Output of a DFT surrogate for materials that may not exist (not first-principles results).

[ML-r2SCAN+rVV10 with HSE06 band edges] CuInGeSe₄ (#82), N_Se defect (remark: further charges may be stable): transition level above valence band (0/-1) = 0.7 eV
[ML-DD-RSH-CAM] Si3N4 (P63/m), Al on Si's site (remark: further charges may be stable): transition level above valence band (0/-1) = 1.3 eV
[ML-r2SCAN with HSE06 band edges] strontium yttrium oxide (Cmcm), Mn-on-Y substitution (remark: further charges may be stable): transition level above valence band (0/-1) = 2.9 eV
[ML-DD-RSH-CAM] Cs₄CuTa₃F₂₂ (#2), O_F defect (remark: further charges may be stable): transition level above valence band (0/-1) = 6.0 eV
[ML-DD-RSH-CAM] MgS (Fm-3m), As on S's site (remark: further charges may be stable): transition level above valence band (0/-1) = 1.8 eV
[ML-DFT-HSE06] Mg₂In₂S₅ (#164), S_In defect (remark: further charges may be stable): transition level above valence band (0/-1) = 0.9 eV
[ML-DFT-HSE06] CuAs₂O₄ (#14), N_O defect (remark: further charges may be stable): transition level above valence band (0/-1) = 1.5 eV
[ML-DFT-HSE06] CdTe (P6422), Li on Cd's site (remark: further charges may be stable): transition level above valence band (0/-1) = 0.0 eV